GaAl7P8 (P-6)
functional: ML-r²SCAN+rVV10
bulk over shear modulus: 1.83

Au5TeAs (P4/mmm)
functional: ML-DFT-r2SCAN
interband ε2 (0.75 eV): 32.7